Machine-learning estimates, not calculations

When BeF2(10-11) with a PbTe(110) overlayer is calculated with ML-predicted r²SCAN+rVV10, the work of separation is 0.58 J/m².

When P6422 TaSi2(10-10) on P42/mnm MnF2(110) is calculated with ML-predicted r²SCAN+rVV10 (remark: this method failed a lab check: work of separation), the work of separation is 1.51 J/m².

We ran ML-predicted r²SCAN+rVV10 on HfTe2(0001) with a Ti2AlC(0001) overlayer and found that its work of separation is 1.92 J/m².

We ran ML-predicted r²SCAN+rVV10 on Im-3m Li(110) on C2/m Ga2O3(100) (remark: this method failed a lab check: work of separation) and found that its work of separation is 1.35 J/m².

When K(110) on TiO2-ended SrTiO3(001) (cubic perovskite structure) is calculated with ML-predicted r²SCAN+rVV10 (remark: this method failed a lab check: a work of adhesion's change between two substrates), the work of separation is 1.15 J/m².

When PrCuS2(001) with a BaGeF6(11-20) overlayer is calculated with ML-predicted r²SCAN+rVV10, the work of separation is 0.43 J/m².

When Nb2AlC(0001) with a Mn3Ga(001) overlayer is calculated with ML-predicted r²SCAN+rVV10, the work of separation is 4.32 J/m².

We ran ML-predicted r²SCAN+rVV10 on cubic GaN(110) with a Ni3P(101) overlayer (remark: this method failed a lab check: work of separation) and found that its work of separation is 1.94 J/m².